A fitted model's guesses for materials that may not exist (not first-principles results)

Formula; Space group; Theory; Predicted E_gap [eV]
Sb2VPt2; Cmmm; ML-r²SCAN; 0.00